Surrogate-model predictions

Calculations on a nearest-neighbor N_i–S_Si pair in zinc blende SiGe (F-43m, no. 216) (alloy in an ordered configuration) with ML-HSE06 hybrid DFT (remark: shallow levels aren't counted) yield a (1-/1+) level relative to the valence band maximum of 0.94 eV. With ML-estimated HSE06 hybrid DFT, we obtain for a nearest-neighbor W_Cd–Ca_Cd pair in sphalerite-type cadmium telluride (remark: shallow levels aren't counted) a (0/1+) level relative to the valence band maximum of 1.01 eV. Calculations on a nearest-neighbor Sb_Al–F_As pair in zinc blende aluminum arsenide (F-43m, no. 216) with surrogate HSE06 hybrid DFT (remark: shallow levels aren't counted) yield a (1-/0) level relative to the valence band maximum of 2 eV. Calculations on C on Ga's site next to interstitial F in wurtzite GaN (P63mc) with estimated HSE06 hybrid DFT (remark: shallow levels aren't counted) yield a (0/1+) level relative to the valence band maximum of 0.93 eV. Calculations on a nearest-neighbor Si_i–Te_O pair in hafnon (hafnium silicate) with estimated HSE06 hybrid DFT (remark: shallow levels aren't counted) yield a (4+/6+) level relative to the valence band maximum of 0.4 eV. Calculations on a nearest-neighbor Mn_i–Sc_Ga pair in zinc blende gallium arsenide (F-43m, no. 216) with surrogate HSE06 hybrid DFT (remark: shallow levels aren't counted) yield a (1+/2+) level relative to the valence band maximum of 0.34 eV. With surrogate HSE06 hybrid DFT, we obtain for a nearest-neighbor Cu_i–Cd_B pair in cubic boron arsenide (F-43m, no. 216) (remark: shallow levels aren't counted) a (0/1+) level relative to the valence band maximum of 0.1 eV. With estimated HSE06 hybrid DFT, we obtain for a nearest-neighbor N_O–Ge_In pair in IGZO (P2/m, no. 10) (alloy in an ordered configuration) (remark: shallow levels aren't counted) a (0/1+) level relative to the valence band maximum of 1.52 eV. With estimated HSE06 hybrid DFT, we obtain for a nearest-neighbor Zn_Ge–Zn_Ge pair in diamond-cubic germanium (remark: shallow levels aren't counted) a (4-/3-) level relative to the valence band maximum of 0.7 eV. Calculations on a nearest-neighbor Mg_Y–C_Y pair in C-type yttrium oxide with estimated HSE06 hybrid DFT (remark: shallow levels aren't counted) yield a (1+/2+) level relative to the valence band maximum of 0.96 eV. Calculations on a nearest-neighbor Co_i–Y_B pair in boron nitride (F-43m, no. 216) with ML-predicted HSE06 hybrid DFT (remark: shallow levels aren't counted) yield a (1+/2+) level relative to the valence band maximum of 1.95 eV. Calculations on a nearest-neighbor N_i–Y_Hf pair in monoclinic hafnium oxide with ML-estimated HSE06 hybrid DFT (remark: shallow levels aren't counted) yield a (1+/2+) level relative to the valence band maximum of 1.24 eV. Calculations on a nearest-neighbor V_O–As_O pair in ceria (CeO2) with ML-estimated HSE06 hybrid DFT (remark: shallow levels aren't counted) yield a (3+/5+) level relative to the valence band maximum of 1.47 eV. Calculations on a nearest-neighbor Sn_C–F_C pair in 4H-silicon carbide (P63mc, no. 186) with ML-HSE06 hybrid DFT (remark: shallow levels aren't counted) yield a (0/1+) level relative to the valence band maximum of 2.7 eV. Calculations on Mg on Al's site next to Sc on Al's site in alpha-Al2O3 (R-3c) with ML-estimated HSE06 hybrid DFT (remark: shallow levels aren't counted) yield a (1+/2+) level relative to the valence band maximum of 0.04 eV. Calculations on a nearest-neighbor Si_Zn–Mo_Zn pair in wurtzite zinc oxide with surrogate HSE06 hybrid DFT (remark: shallow levels aren't counted) yield a (4+/5+) level relative to the valence band maximum of 0.44 eV. With ML-estimated HSE06 hybrid DFT, we obtain for Mo on In's site next to interstitial Ni in bixbyite In2O3 (Ia-3) (remark: shallow levels aren't counted) a (2+/3+) level relative to the valence band maximum of 1.8 eV. Calculations on a nearest-neighbor Zr_O–Mo_Zr pair in monoclinic zirconia with ML-estimated HSE06 hybrid DFT (remark: shallow levels aren't counted) yield a (5+/6+) level relative to the valence band maximum of 2.13 eV. With ML-predicted HSE06 hybrid DFT, we obtain for a nearest-neighbor Si_i–O_i pair in α-quartz silica (remark: shallow levels aren't counted) a (1-/0) level relative to the valence band maximum of 5.47 eV. Calculations on Zn on Si's site next to interstitial N in diamond cubic Si (Fd-3m) with surrogate HSE06 hybrid DFT (remark: shallow levels aren't counted) yield a (1-/0) level relative to the valence band maximum of 0.48 eV. Calculations on As on N's site next to C on Al's site in wurtzite AlN (P63mc) with surrogate HSE06 hybrid DFT (remark: shallow levels aren't counted) yield a (1-/0) level relative to the valence band maximum of 4.01 eV. Calculations on a nearest-neighbor O_i–F_i pair in HZO (Pc, no. 7) (alloy in an ordered configuration) with estimated HSE06 hybrid DFT (remark: shallow levels aren't counted) yield a (1+/2+) level relative to the valence band maximum of 0.71 eV. Calculations on a vacancy of N next to interstitial Cr in beta-Si3N4 (P63/m) with ML-estimated HSE06 hybrid DFT (remark: shallow levels aren't counted) yield a (2+/3+) level relative to the valence band maximum of 0.29 eV. Calculations on a nearest-neighbor Li_Mg–As_Mg pair in magnesium oxide (Fm-3m, no. 225) with estimated HSE06 hybrid DFT (remark: shallow levels aren't counted) yield a (0/1+) level relative to the valence band maximum of 2.89 eV. With ML-predicted HSE06 hybrid DFT, we obtain for I on O's site next to interstitial C in wurtzite BeO (P63mc) (remark: shallow levels aren't counted) a (2+/3+) level relative to the valence band maximum of 2.56 eV. Calculations on a nearest-neighbor Ta_Mo–Cu_Mo pair in 2H-molybdenum disulfide (P63/mmc, no. 194) with surrogate HSE06 hybrid DFT (remark: shallow levels aren't counted) yield a (1-/0) level relative to the valence band maximum of 0.22 eV. With ML-estimated HSE06 hybrid DFT, we obtain for a nearest-neighbor Re_Ti–Ge_Ti pair in tetragonal strontium titanate (I4/mcm, no. 140) (remark: shallow levels aren't counted) a (1+/2+) level relative to the valence band maximum of 2.6 eV. With ML-HSE06 hybrid DFT, we obtain for a nearest-neighbor Ta_Ca–Nb_Ca pair in fluorite calcium fluoride (remark: shallow levels aren't counted) a (2+/3+) level relative to the valence band maximum of 4.69 eV. With ML-estimated HSE06 hybrid DFT, we obtain for a nearest-neighbor N_O–As_O pair in C-type scandium oxide (remark: shallow levels aren't counted) a (4+/6+) level relative to the valence band maximum of 0.75 eV.